Surrogate-model predictions

Compound, Theory, W_sep [J/m2]
FeAl6(111) [Cmcm]/HfSi(001) [Pnma] junction, estimated r2SCAN+rVV10, 2.51
Pb3O4(110) [Pbam]/Li2S(110) [Fm-3m] junction, estimated r2SCAN+rVV10, 0.53
R-3m Ti5Al2C3(0001) on Pm-3m TbMg(110), estimated r2SCAN+rVV10, 2.7
ScPt3(100) [Pm-3m]/Na(110) [Im-3m] junction, estimated r2SCAN+rVV10, 2.02